However they are worded, all statements below give machine-learned estimates of the named method's results, not calculations or measurements. Some random noise has been added.

For a system consisting of the titanium aluminide (101)/dititanium nitride (101) (anti-rutile type) interface with 6.2 atoms of F per square nanometre (remark: not checked against measurements), the ML-estimated r2SCAN interfacial work of separation (both surfaces relaxed, impurity retained by the one that binds it more strongly) is about 0.83 J/m^2.
For a complex of an Al interstitial and an In-on-B substitution in cubic boron nitride (BN) (F-43m), the ML-estimated HSE06 binding energy (neutral pair from neutral constituents, > 0 is attractive) is 0.9 eV.
Entry for Cr on Ge's site next to interstitial Zr in diamond-cubic Ge (Fd-3m): ML-estimated HSE06 E_bind for neutral pair from neutral constituents (isolated defects minus complex) = 2.4 eV.
Our ML-estimated HSE06 estimate of the complex binding energy (energy released on pairing) for neutral pair from neutral constituents for the Bi-vacancy pair (Bi_Ge–V_Si) in zincblende Si₀.₅Ge₀.₅ (F4̄3m, ordered arrangement of the alloy atoms) is 2.37 eV.
Note that the ML-estimated r2SCAN relaxed separation energy per unit area for niobium pentoxide (111) (B-type pentoxide type) covered first with 8.9e14 atoms/cm² of B and then with palladium(111) (remark: not checked against measurements) is 1.30 J/m^2.
In this work, the bulk-to-interface segregation energy for an extra W atom between lattice sites located at the silicon(001)/a-In0.9P0.1O1.6 boundary (remark: an idealized interface; a learned potential made the glass) at the ML-estimated r2SCAN level is about -0.28 eV.
Within the ML-estimated r2SCAN approximation, the separation energy per unit area (after relaxation, impurity kept on the side that minimizes the energy) for an interface holding 0.18 ML of C between ruthenium(0001) and BaO-terminated barium zirconate (001) (cubic perovskite type) (remark: not checked against measurements) takes the value 0.92 J/m^2.
The ML-estimated HSE06 functional places the total neutral-cluster binding energy for a vacancy with four Sb on neighbouring lattice sites in α-Ge at 5.97 eV.
ML-estimated r2SCAN+rVV10 puts the work of separation (relaxed separated slabs minus the joined interface, per unit area, with the impurity on its preferred side) for silver(001) on silica(0001) (quartz structure) with 0.67 ML of C between them (remark: this method failed a lab check: a work of adhesion's change between two substrates) at 0.3 J/m^2.
Note that the ML-estimated r2SCAN work of separation after relaxation for the titanium nitride (001)-on-Al-terminated vanadium aluminum carbide (0001) (211 MAX type) interface carrying 1.0e15 atoms/cm² of B (remark: not checked against measurements) is 1.6 J/m^2.
Note on a vacancy with two As and two Ga on neighbouring lattice sites in diamond-cubic Ge (Fd-3m): total binding energy (energy released on assembling the neutral cluster from isolated neutral defects) with ML-estimated HSE06 is 4.04 eV.
When the Se_{Si}–Zn_{Ge} pair in zinc-blende Si0.5Ge0.5 (F-43m, #216, ordered alloy phase) is treated with ML-estimated HSE06, the binding energy (positive if they attract) (between neutral defects) is 2.2 eV.
For Sc on B's site next to vanadium on B's site in h-BN (P63/mmc), the ML-estimated HSE06 pair binding energy (neutral pair from neutral constituents, positive if bound) is about 1.6 eV.
Applied to substitutional Bi located at the silicon(110)/TiPt3 boundary (remark: an idealized interface), ML-estimated r2SCAN gives the interfacial dopant segregation energy as -1.4 eV.
Entry for Ru on Mo's site next to interstitial F in 2H-MoS2 (P63/mmc): ML-estimated HSE06 binding energy (positive if they attract) (between neutral defects) = 0.9 eV.
With ML-estimated HSE06, the binding energy (positive if they attract) (between neutral defects) for the $\mathrm{Na_{i}}$-$\mathrm{C_{As}}$ associate in AlAs is about 1.9 eV.
At the ML-estimated HSE06 level, the Eb for neutral pair from neutral constituents (> 0 is attractive) for a vacancy of Hf next to Se on O's site in HfO2 (Pca21) is 6.0 eV.
The ML-estimated HSE06 data give the binding energy (drop in energy from two distant neutral defects to one neutral pair) for one Be atom in place of a host W atom immediately neighbouring As occupying one Se site in 1L tungsten diselenide as 0.69 eV.
